Q: What does ML-optB86b-vdW give for RbMgZnN7 (P21/c)?
A: The estimated band gap E_g is 2.99 eV.

Task: estimate the ML-r2SCAN+rVV10 result for the (110) surface of Hf2Sn3Pd (Pnnm).
Answer: surface energy γ 1.26 J m-2

Task: estimate the ML model of a learned potential result for amorphous As24Si7Te59Se10.
Answer: ρ 5.09 g/cm^3

Q: What does ML-DFT (r2SCAN) give for Zn3Ga2Se6 (R3)?
A: The shear modulus is 26.6 GPa.

Task: estimate the ML-DFT (r2SCAN) result for the (111) face of HfNiGa2 (P4/mmm).
Answer: electron work function 4.35 eV

Task: estimate the ML-r2SCAN+rVV10 result for FrCsRbAg3Sb2 (P222).
Answer: effective mass of holes 0.87 m_0

Task: estimate the ML-DFT (r2SCAN) result for the neutral P vacancy in Sr2ScRhP6 (P21/c) (P-rich regime).
Answer: formation energy E_f 1.34 eV

Q: What does ML-hybrid DFT (HSE06) give for an As dopant on a Se site in AgCdInSe3 (Cm) (remark: further charges may be stable)?
A: The donor level (0/+) above E_v is 0.01 eV.